Rough figures, taken from calculations and perturbed at random.

The approximate r²SCAN value of the energy at the top of the highest solute-atom jump for vacancy-assisted diffusion of substitutional Ru on Ta sites in bcc Ta is 2.05 eV.
The approximate r²SCAN value of the energy at the top of the highest solute-atom jump for vacancy-assisted diffusion of substitutional W on Ti sites in titanium nitride TiN is about 4.19 eV.
As for Cd migration by the vacancy mechanism in BeO (P63mc, wurtzite, on Be's site, paired with a vacancy of Be, charge -2), the energy at the top of the highest solute-atom jump with approximate r²SCAN comes out at 0.1 eV.
This section concerns vacancy-assisted diffusion of substitutional Bi on C sites in diamond-cubic C (-1 charge state) (remark: r2SCAN's barrier changed by -0.99 eV from the smaller supercell to the larger, so it may not be converged in the cell's size), whose energy at the top of the highest solute-atom jump in approximate r²SCAN is 10.59 eV.
Question: For B migration by the vacancy mechanism in Si (Fd-3m, diamond-cubic, on Si's site, paired with a vacancy of Si, charge 0, unpaired electrons: 1), what is the energy at the top of the highest solute-atom jump in approximate r²SCAN? Answer: about 2.22 eV.
Using approximate r²SCAN, we find that the energy at the top of the highest solute-atom jump for C migration by the vacancy mechanism in HfO2 (Pca21, polar orthorhombic, on O's site, paired with a vacancy of O, charge -2) is about 2.64 eV.
For reference, the approximate HSE energy at the top of the highest solute-atom jump for vacancy-assisted diffusion of substitutional Al on Ti sites in anatase TiO<sub>2</sub> (-5 charge state) (remark: The guest and the vacancy have formal charges of one sign, so they may repel, and be kept together only by the definition) is 2.4 eV.
The approximate HSE functional places the energy at the top of the highest solute-atom jump for N migration by the vacancy mechanism in GeO2 (P42/mnm, rutile, on O's site, paired with a vacancy of O, charge +1) at about 3.2 eV.
Density functional theory with approximate r²SCAN puts the energy at the top of the highest solute-atom jump for vacancy-assisted diffusion of substitutional Si on Zr sites in monoclinic ZrO<sub>2</sub> (-4 charge state) at about 4.42 eV.
The approximate r²SCAN number for the energy at the top of the highest solute-atom jump of vacancy-assisted diffusion of substitutional Mg on Al sites in Al is about 0.2 eV.
Within the approximate r²SCAN approximation, the energy at the top of the highest solute-atom jump for vacancy-assisted diffusion of substitutional Ru on Ti sites in titanium nitride TiN (remark: The lowest form has the vacancy as far from the guest as the definition allows, so they may repel, and be kept together only by the definition) takes the value 3.21 eV.
Approximate r²SCAN predicts the energy at the top of the highest solute-atom jump for Al migration by the vacancy mechanism in SiC (P63mc, 4H, on Si's site, paired with a vacancy of Si, charge -2, unpaired electrons: 3) (remark: The lowest form has the vacancy as far from the guest as the definition allows, so they may repel, and be kept together only by the definition; If the spin changes on the way, to 1 unpaired electrons, the barrier in r2SCAN could be as low as 3.64 eV) to be about 2.39 eV.
The energy at the top of the highest solute-atom jump obtained with approximate HSE for F migration by the vacancy mechanism in Sc2O3 (Ia-3, bixbyite, on O's site, paired with a vacancy of O, charge +1) (remark: At the highest saddle the closed shell isn't the lowest electronic state) is about 2.6 eV.
The entry for N migration by the vacancy mechanism in GeO2 (P3121, α-quartz, on O's site, paired with a vacancy of O, charge -1) (remark: At the highest saddle the closed shell isn't the lowest electronic state) records the approximate r²SCAN energy at the top of the highest solute-atom jump as about 2.8 eV.
